ML estimates for materials that may not exist.

| Crystal | Symmetry | Functional | Plasma frequency ω_p [eV] |
|---|---|---|---|
| SrZnAgSn6Ge6 | P1 | ML-r2SCAN | 2.13 |
| Hf18AlZn15In2 | P-3m1 | ML-r2SCAN | 2.24 |